A fitted model's guesses for possibly hypothetical materials (not simulated directly):

We ran ML-r²SCAN+rVV10 with HSE06 band edges on a Re atom occupying a W lattice site (Re_W) in WSe2 (tungsten(IV) selenide) (space group No. 194) (remark: further charges may be stable) and found that its acceptor ionization energy (0/−) is 1.44 eV.
When crystalline Nb3V on an a-ZrO2 substrate is calculated with ML-r2SCAN (remark: a learned potential made the glass; this method failed a lab check), the effective workfunction Φ_eff is 3.65 eV.
We ran ML-r²SCAN+rVV10 on tetragonal CuInSe2(110) with a rhombohedral RbNdSe2(10-14) overlayer (remark: this method failed a lab check) and found that its interface separation energy is 0.52 J m-2.
When KAlSiSe4 (space group I222) is calculated with ML-HSE06, the predicted band gap is 3.44 eV.
When Rb2KBP2 (space group No. 15) is calculated with ML-r²SCAN and r²SCAN+rVV10, the ε_∞ is 3.99.
When Fe4Rh2O9 (space group C2/m) is calculated with ML-r2SCAN, the κ_L (avg., isotopically pure, 300 K, r2SCAN-BTE) is 15.1 W/(m K).
When rhombohedral B6As(10-11) grown on tetragonal CuGaS2(110) is calculated with ML-r²SCAN+rVV10 with HSE06 band edges, the valence-band offset (B6As minus CuGaS2) is -0.39 eV.
We ran ML-r²SCAN+rVV10 on melt-quenched amorphous Ge7P18S10Se65 (remark: a learned potential made the glass) and found that its modulus of elasticity in tension is 13.5 GPa.
When a (321) slab of copper zinc tungsten oxide CuZn3W4O16 (space group No. 3) is calculated with ML-r2SCAN, the VBM depth below vacuum is 7.27 eV.
We ran ML-r²SCAN+rVV10 with HSE06 band edges on a tetragonal Ni3P(110) contact on cubic HfO2(111) (remark: this method failed a lab check) and found that its n-type SBH is 2.01 eV.
When melt-quenched amorphous Si0.93B0.07O1.965 is calculated with ML-r²SCAN+rVV10 (remark: a learned potential made the glass), the energy of formation is -2.94 eV per atom.
When a Se atom occupying a P lattice site (Se_P) in CdP2 (cadmium diphosphide) (space group No. 33) (in the growth environment that most promotes this defect) is calculated with ML-r²SCAN with HSE06 band edges (remark: further charges may be stable), the formation energy ΔE_f with the Fermi level at the center of the bandgap is 1.34 eV.